CsCeTe4 (space group No. 125) was studied in ML-r2SCAN+rVV10, where its VB1–VB2 splitting in the spin channel of the VBM equals 0.241 eV.